Rough figures, taken from calculations and perturbed at random

We ran approximate HSE06 on the (In(Sn)–F(O)) defect complex in rutile stannic oxide and found that its binding energy of the complex (positive = bound) for (F(O)–In(Sn))^× formed from F(O)^• + In(Sn)′ is 1.04 eV. When the (V(La)–F(O)) defect complex in hexagonal lanthana in P-3m1 is calculated with approximate HSE06 (remark: F_O–v_La can rearrange into a lower defect), the binding energy of the complex (positive = bound) for (F(O)–V(La))′′ formed from F(O)^• + V(La)′′′ is 0.45 eV. When the (F(i)–Si(Hf)) defect complex in monoclinic hafnia is calculated with approximate HSE06 (remark: the host may rearrange around Si_Hf–F_i(0); Si_Hf–F_i can rearrange into a lower defect; the host may rearrange around F_i(0); F_i can rearrange into a lower defect), the binding energy of the complex (positive = bound) for (Si(Hf)–F(i))^× formed from Si(Hf)^× + F(i)^× is 0.85 eV. We ran approximate HSE06 on the (Si(Al)–Sc(Al)) defect complex in wurtzite aluminum nitride and found that its binding energy of the complex (positive = bound) for (Sc(Al)–Si(Al))^• formed from Sc(Al)^× + Si(Al)^• is 0 eV. We ran approximate HSE06 on the (V(N)–C(Si)) defect complex in β-silicon nitride (remark: C_Si–v_N can rearrange into a lower defect) and found that its binding energy of the complex (positive = bound) for (C(Si)–V(N))^• formed from C(Si)^× + V(N)^• is 2.48 eV. We ran approximate HSE06 on the (V(Zn)–V(Zn)) defect complex in cubic zinc sulphide (remark: v_Zn–v_Zn(0) can rearrange into a lower defect; v_Zn–v_Zn can rearrange into a lower defect) and found that its binding energy of the complex (positive = bound) for neutral defects is 0.99 eV. We ran approximate HSE06 on the (Y(Al)–Cl(O)) defect complex in corundum (aluminum oxide) (remark: the host may rearrange around Cl_O–Y_Al(-1); the host may rearrange around Cl_O(-1)) and found that its binding energy of the complex (positive = bound) for (Cl(O)–Y(Al))′ formed from Cl(O)′ + Y(Al)^× is 0.15 eV. When Ga on Hf's site next to Si on Hf's site in HfZrO4 in Pc (an ordered alloy) is calculated with approximate HSE06, the binding energy of the complex (positive = bound) for neutral defects is 0.79 eV. We ran approximate HSE06 on the (V(Si)–Pt(Si)) defect complex in diamond cubic silicon and found that its binding energy of the complex (positive = bound) for neutral defects is 2.65 eV. We ran approximate HSE06 on the (Te(As)–Te(As)) defect complex in zinc-blende aluminum arsenide in F-43m (remark: the host may rearrange around Te_As–Te_As(0)) and found that its binding energy of the complex (positive = bound) for (Te(As)–Te(As))^× formed from Te(As)^• + Te(As)^• + 2 e⁻ is 0.24 eV. We ran approximate HSE06 on the (V(Zn)–Cl(Se)) defect complex in sphalerite zinc(II) selenide (remark: the host may rearrange around Cl_Se–v_Zn(+1)) and found that its binding energy of the complex (positive = bound) for (Cl(Se)–V(Zn))^• formed from Cl(Se)^• + V(Zn)^× is 0.78 eV. When the (V(In)–Ga(In)) defect complex in bixbyite indium(III) oxide is calculated with approximate HSE06, the binding energy of the complex (positive = bound) for neutral defects is 0.26 eV. When As on Ga's site next to Si on Ga's site in zinc-blende GaAs in F-43m is calculated with approximate HSE06, the binding energy of the complex (positive = bound) for Fermi energy at mid-gap is -0.09 eV. We ran approximate HSE06 on the (H(i)–C(B)) defect complex in hexagonal boron nitride and found that its binding energy of the complex (positive = bound) for neutral defects is 3.36 eV. We ran approximate HSE06 on the (V(Ge)–Hf(Ge)) defect complex in alpha-quartz germania (remark: Hf_Ge–v_Ge(-2) can rearrange into a lower defect; v_Ge can rearrange into a lower defect) and found that its binding energy of the complex (positive = bound) for (Hf(Ge)–V(Ge))′′ formed from Hf(Ge)^× + V(Ge)′′ is 1.53 eV. We ran approximate HSE06 on the (Mg(Si)–As(Si)) defect complex in 4H-silicon carbide and found that its binding energy of the complex (positive = bound) for (As(Si)–Mg(Si))^× formed from As(Si)^• + Mg(Si)′ is 0.92 eV. When the (V(P)–Cd(In)) defect complex in ZB indium(III) phosphide is calculated with approximate HSE06, the binding energy of the complex (positive = bound) for Fermi energy at mid-gap is 1.09 eV. We ran approximate HSE06 on N on O's site next to N on O's site in ZrSiO4 in I41/amd (remark: the host may rearrange around N_O–N_O(+3)) and found that its binding energy of the complex (positive = bound) for (N(O)–N(O))^••• formed from N(O)^• + N(O)^•• is 3.72 eV. When the (H(i)–S(C)) defect complex in cubic C (carbon) in Fd-3m is calculated with approximate HSE06, the binding energy of the complex (positive = bound) for Fermi energy at the conduction band edge is 1.27 eV. We ran approximate HSE06 on Cl on S's site next to interstitial H in 2H-WS2 in P63/mmc and found that its binding energy of the complex (positive = bound) for (Cl(S)–H(i))^× formed from Cl(S)^× + H(i)^× is 0.87 eV. When C on As's site next to a vacancy of As in cubic BAs in F-43m is calculated with approximate HSE06 (remark: C_As–v_As(-1) can rearrange into a lower defect; v_As(0) can rearrange into a lower defect), the binding energy of the complex (positive = bound) for (C(As)–V(As))′ formed from C(As)′ + V(As)^× is 0.45 eV. When the (P(Si)–Hf(Si)) defect complex in alpha-quartz silicon dioxide in P3221 is calculated with approximate HSE06, the binding energy of the complex (positive = bound) for Fermi energy at mid-gap is 0.36 eV. When the (V(Ga)–Mg(Ga)) defect complex in monoclinic gallium(III) oxide is calculated with approximate HSE06 (remark: Mg_Ga–v_Ga(+1) can rearrange into a lower defect; the host may rearrange around Mg_Ga–v_Ga(+1); Mg_Ga–v_Ga can rearrange into a lower defect; v_Ga(+1) can rearrange into a lower defect; the host may rearrange around v_Ga(+1); v_Ga can rearrange into a lower defect), the binding energy of the complex (positive = bound) for (Mg(Ga)–V(Ga))^• formed from Mg(Ga)^× + V(Ga)^• is 0.48 eV. When the (Ge(Zr)–Ca(Zr)) defect complex in baddeleyite (zirconium dioxide) is calculated with approximate HSE06 (remark: the host may rearrange around Ca_Zr–Ge_Zr(0); the host may rearrange around Ca_Zr(0)), the binding energy of the complex (positive = bound) for Fermi level at the host's own trapped hole's level is -0.05 eV. When the (Hf(Y)–Al(Y)) defect complex in cubic yttria is calculated with approximate HSE06, the binding energy of the complex (positive = bound) for neutral defects is 0.14 eV. When interstitial H next to interstitial H in Si2N2O in Cmc21 is calculated with approximate HSE06 (remark: the host may rearrange around H_i–H_i(-2)), the binding energy of the complex (positive = bound) for Fermi energy at the conduction band edge is -0.29 eV. We ran approximate HSE06 on the (H(i)–W(In)) defect complex in monoclinic InGaZnO4 (IGZO) in P2/m (ordered alloy) and found that its binding energy of the complex (positive = bound) for Fermi energy at the conduction band edge is -0.21 eV. When Cl on O's site next to Mg on Zn's site in wurtzite ZnO in P63mc is calculated with approximate HSE06, the binding energy of the complex (positive = bound) for (Cl(O)–Mg(Zn))^• formed from Cl(O)^• + Mg(Zn)^× is 0.32 eV. We ran approximate HSE06 on the (H(i)–P(N)) defect complex in wurtzite gallium(III) nitride in P63mc and found that its binding energy of the complex (positive = bound) for (P(N)–H(i))′ formed from P(N)^× + H(i)′ is 0.07 eV.